Values estimated by a neural network for possibly hypothetical materials (not simulated directly)

compound, symmetry, method, predicted gap slope with log volume [eV]
Ba2AlAsTe5, "Cmc21, #36", ML-r2SCAN+rVV10, -0.3
Cd3Ga3TeP3S2, "Pbcn, #60", ML-r²SCAN, -5.0
Sr3FeSi2O8, "I-4, #82", ML-r2SCAN+U, 0.3
SrHgIn4O8, "R3m, #160", ML-r²SCAN, -2.3
Ca2(SN2)F2, "P-3m1, #164", ML-r²SCAN, -0.6
Zr8TiCr7Ge8O48, P-1, ML-r2SCAN+U, -1.4
MnCrCoO6, C2/c, ML-r2SCAN+U, -0.2
AgTl2TaSe4, "P-42m, #111", ML-r2SCAN+rVV10, 2.1
CH3FeNa3S7P2, "P21/m, #11", ML-r2SCAN+rVV10, 0.4
CuC3N3H4Br, P-1, ML-r2SCAN+rVV10, -0.3
WSnIrO6, "P42nm, #102", ML-r2SCAN+U, 0.2
Tl8CdHgTe2O12, "P-1, #2", ML-r²SCAN, 2.0
MgGa2S4, "I-4, #82", ML-r2SCAN+rVV10, -3.5
CsCoC4O4, "C2/c, #15", ML-r²SCAN, 0.2
LaAlTe3, "C2/m, #12", ML-r2SCAN+rVV10, 2.1
LiMgZr2F11, "P-1, #2", ML-r²SCAN, -1.5